These notes report only estimates from a machine-learned model of what the named methods would give, not calculations or measurements. Some random noise has been added.

Result for the Mo(110)/ZrO2(101) (tetragonal zirconia structure) junction incorporating 2/3 ML of B (remark: this method failed a lab check: a work of adhesion's change between two substrates), estimated r2SCAN+rVV10 level, work of separation (relaxed, with the impurity staying on whichever surface gives the lower energy): 1.6 J/m2.
With the estimated r2SCAN+rVV10 functional, the relaxed interfacial work of separation for the V(110)/K-ended KMgF3(001) (cubic perovskite structure) boundary decorated with an amount of C equivalent to 1/2 ML (remark: this method failed a lab check: a work of adhesion's change between two substrates) works out to 0.55 J/m2.
With exchange and correlation described by estimated r2SCAN, the work of adhesion (energy per area to part the interface into relaxed surfaces, leaving the impurity where the energy is lower) for Cr(110) bonded to FeB-type TiB(101) with 8.6e14 atoms/cm² of N in between (remark: not checked against measurements) is 3.71 J/m².
For Ru(0001) on O-ended PdCoO2(0001) (delafossite structure) with Ti at 1/4 monolayer coverage between them (remark: this method has passed no lab check, and failed one on pairs that react), the relaxed interfacial work of separation at the estimated r2SCAN+rVV10 level of theory is 3.4 J/m².
The estimated r2SCAN+rVV10 film-substrate work of separation (including relaxation, with the impurity remaining on the surface where it is more stable) for the AgMg(110)/Mg-ended MgB2(0001) (aluminium diboride structure) interface after the addition of 1.00 ML of H (remark: this method has passed no lab check, and failed one on pairs that react) is 1.0 J/m2.
Estimated r2SCAN+rVV10 work of adhesion (energy per area to part the interface into relaxed surfaces, leaving the impurity where the energy is lower) for an overlayer of Pd(111) on C-ended WC(0001) (tungsten carbide structure) with an amount of O equivalent to 0.85 ML at the buried interface (remark: this method has passed no lab check, and failed one on pairs that react): 0.7 J/m².
For the Pb(001)/ζ-Fe2N-type Mo2C(101) stack with 8.6e14 Cl atoms per square centimetre between the layers (remark: not checked against measurements), the work of separation (relaxed, with the impurity staying on whichever surface gives the lower energy) at the estimated r2SCAN level of theory is 0.10 J/m2.
Q: What is the estimated r2SCAN impurity-modified work of separation for an overlayer of Rh(111) on CoSi(001) (FeSi structure) with O at 8.4 atoms per nm² at the buried interface (remark: not checked against measurements)? A: about 1.7 J/m2.
In estimated r2SCAN+rVV10, the relaxed work of separation (cost per unit area of detaching the film, with the impurity on the more favourable face) associated with NiAl(110) on TaN(110) (rock salt structure) with O at a dose of 7.3e14 cm^-2 where the two meet (remark: this method has passed no lab check, and failed one on pairs that react) is 0.92 J/m2.
In the estimated r2SCAN+rVV10 description of the TiN(001)/TiO2(100) (rutile structure) interface after the addition of an amount of Si equivalent to 0.20 ML (remark: this method failed a lab check: a work of adhesion's change between two substrates), the relaxed work of separation (cost per unit area of detaching the film, with the impurity on the more favourable face) is about 0.6 J/m2.
The interfacial work of separation (both surfaces relaxed, impurity retained by the one that binds it more strongly) for Cu(111)/Nb-ended aluminium diboride-type NbB2(0001) with Zr at a coverage of 3/4 ML between film and substrate (remark: this method has passed no lab check, and failed one on pairs that react), according to estimated r2SCAN+rVV10, is 3.26 J/m2.
With exchange and correlation described by estimated r2SCAN+rVV10, the interfacial work of separation for Bi(0001) bonded to TaN(10-10) (tungsten carbide structure) with H at 4.0 atoms per nm² in between (remark: this method has passed no lab check, and failed one on pairs that react) is 0.5 J/m2.
Note that the estimated r2SCAN+rVV10 separation energy per unit area (after relaxation, impurity kept on the side that minimizes the energy) for the Ba(110)/Zr-ended aluminium diboride-type ZrB2(0001) interface with Zr at 1.33 monolayer coverage (remark: this method has passed no lab check, and failed one on pairs that react) is 1.6 J/m2.
